Surrogate-model predictions

Calculations on a nickel monoaluminide (110)/iridium monosilicide (011) stack with ML-estimated r2SCAN+rVV10 (remark: this method has passed no lab check, and failed one on pairs that react) yield an ideal work of separation (W_sep) of 2.9 J m⁻². Calculations on a film of rhombohedral RbDyO2(10-14) on hexagonal tungsten disulfide (0001) with ML-estimated r2SCAN+rVV10 yield a separation work of 0.4 J m⁻². With ML-estimated r2SCAN+rVV10, we obtain for a film of tetragonal Ta2Ni(110) on tetragonal SrNb4O6(001) a separation work of 2.7 J m⁻². With ML-estimated r2SCAN+rVV10, we obtain for a film of hexagonal Ta4AlC3(0001) on cubic thorium dioxide (111) (remark: this method failed a lab check: work of separation) a separation work of 1.6 J m⁻².